BaSiO3 in P212121, (100) surface, from the bulk band edges by ML-DFT-HSE06 -> ionization potential 7.1 eV
monoclinic O12P2STi2(33-1) in Cc by ML-DFT-r2SCAN -> E_surf 0.9 J m-2
KTaO3/La0.5Bi0.5ScO3 heterojunction, pseudomorphic on NaTaO3(001) by an ML model of a dielectric-dependent hybrid with spin–orbit coupling (remark: this method failed a lab check) -> E_v(KTaO3) - E_v(La0.5Bi0.5ScO3) -1.2 eV
tetragonal Ca2N2Sr in I41/amd by ML-DFT-r2SCAN -> predicted bandgap 1.3 eV